ML estimates for real and hypothetical materials (not first-principles results).

Q: What does ML-r2SCAN shifted to the HSE06 gap give for Cs4CaH6 [Cmcm]?
A: The refractive index at 589 nm is 1.76.

Q: What does ML-r2SCAN give for HgZn(OGeN)4 [I-4]?
A: The modulus of elasticity is 130 GPa.

Task: estimate the ML-r2SCAN result for Ag2SeBO4 [I-4] (at 300 K).
Answer: phonon thermal conductivity for a grain size of 100 nm 0.86 W/mK

Task: estimate the ML-r2SCAN with HSE06 band edges result for interstitial Hg in HgZnS2 [Pna21] (at the defect's most favorable μ limit) (remark: further charges may be stable).
Answer: defect formation energy ΔHD,q (q = +2, EF = EV) -0.30 eV

Task: estimate the ML-r2SCAN result for AgP4N7 [Pmn21].
Answer: electron Fröhlich coupling constant 1.67

Q: What does ML-r2SCAN give for Sr2Zn3InSn4 [P-4m2]?
A: The Poisson's ratio is 0.341.

Q: What does ML-r2SCAN+U give for Ni3VO4(AsO4) [C2/m]?
A: The electron effective mass along c is 8.6 m0.

Q: What does ML-HSE06+SOC give for Ge0.875Sn0.125/ZnS0.3125Se0.5Te0.1875 on In0.375Al0.625As(001)?
A: The estimated band gap of Ge0.875Sn0.125 is 0.238 eV.

Q: What does ML-r2SCAN give for TiTaNbW [F-43m]?
A: The cohesive energy Ec including the spin-orbit interaction is 6.52 eV/atom.

Task: estimate the ML-HSE06+SOC result for the Al0.3125In0.6875As/InAs heterojunction, coherently strained to (001)-oriented InP.
Answer: estimated band gap of InAs 0.336 eV

Task: estimate the ML-r2SCAN result for Ta6IrGa [Pm-3].
Answer: imaginary part of the interband dielectric function at 0.5 eV 77

Q: What does ML-r2SCAN give for YIn2O4Br [P4/mmm] (at T = 300 K)?
A: The lattice thermal diffusivity is 3.59 mm²/s.

Task: estimate the ML-HSE06 result for LiBaAsO4 [R-3].
Answer: cell volume per atom 15.2 Å3/atom

Q: What does ML-HSE06 give for RbCdGeP2 [P-1]?
A: The Δn is 0.493.

Q: What does ML-r2SCAN+rVV10 shifted to the HSE06 gap give for Sr2H2IBr [P4mm]?
A: The ideal solar cell efficiency η (thickness L = 0.5 μm, direct absorption) is 0.0 %.

Q: What does ML-r2SCAN give for Zr3N [P-31m]?
A: The daylight transmittance of a 10 nm film is 23.3 %.